Surrogate-model predictions

With ML-estimated hybrid DFT (HSE06), we obtain for Cd at the In position complexed with Ta at the In position in ZB InP (remark: shallow levels aren't counted) a transition level above valence band (+1/0) of 1.26 eV.
With ML-predicted hybrid DFT (HSE06), we obtain for N at the O position complexed with interstitial Be in alpha-Al2O3 (remark: shallow levels aren't counted) a transition level above valence band (+1/-1) of 6.86 eV.
Calculations on Li on Mg's site next to interstitial F in MgO (Fm-3m) with estimated hybrid DFT (HSE06) (remark: shallow levels aren't counted) yield a transition level above valence band (+1/0) of 0.22 eV.
Calculations on Na at the B position complexed with a vacancy on the B sublattice in c-BN with estimated hybrid DFT (HSE06) (remark: shallow levels aren't counted) yield a transition level above valence band (+1/0) of 0.6 eV.
With surrogate hybrid DFT (HSE06), we obtain for Mn at the Hf position complexed with Si at the Hf position in polar orthorhombic HfO2 (Pca21) (remark: shallow levels aren't counted) a transition level above valence band (-2/-3) of 4.78 eV.
Calculations on Sc at the Si position complexed with interstitial Cr in 4H-SiC (P63mc) with estimated hybrid DFT (HSE06) (remark: shallow levels aren't counted) yield a transition level above valence band (+1/0) of 1.58 eV.
With ML-estimated hybrid DFT (HSE06), we obtain for substitutional C complexed with interstitial Mn in diamond cubic Si (remark: shallow levels aren't counted) a transition level above valence band (+1/0) of 0.84 eV.
Calculations on Ca on In's site next to Ca on In's site in bixbyite In2O3 (Ia-3) with ML-estimated hybrid DFT (HSE06) (remark: shallow levels aren't counted) yield a transition level above valence band (-1/-2) of 1.41 eV.
With surrogate hybrid DFT (HSE06), we obtain for Mo at the Ga position complexed with interstitial Cr in wurtzite GaN (P63mc) (remark: shallow levels aren't counted) a transition level above valence band (+5/+4) of 0.15 eV.
With surrogate hybrid DFT (HSE06), we obtain for Si at the Mo position complexed with Zr at the Mo position in 2H-MoS2 (P63/mmc) (remark: shallow levels aren't counted) a transition level above valence band (-1/-2) of 0.21 eV.
Calculations on Sn at the Si position complexed with interstitial vanadium in quartz (SiO2) (P3221) with ML-estimated hybrid DFT (HSE06) (remark: shallow levels aren't counted) yield a transition level above valence band (+2/+1) of 2.54 eV.
Calculations on Mg at the Zr position complexed with Sn at the Si position in ZrSiO4 (I41/amd) with surrogate hybrid DFT (HSE06) (remark: shallow levels aren't counted) yield a transition level above valence band (+1/0) of 0.5 eV.
With surrogate hybrid DFT (HSE06), we obtain for substitutional Ba complexed with a monovacancy in Ge-I (remark: shallow levels aren't counted) a transition level above valence band (0/-1) of 0.41 eV.
With ML-estimated hybrid DFT (HSE06), we obtain for Al at the Si position complexed with interstitial Na in HfSiO4 (I41/amd) (remark: shallow levels aren't counted) a transition level above valence band (0/-2) of 6.65 eV.
Calculations on C at the O position complexed with N at the O position in rutile (TiO2) with ML-hybrid DFT (HSE06) (remark: shallow levels aren't counted) yield a transition level above valence band (+1/-1) of 2.91 eV.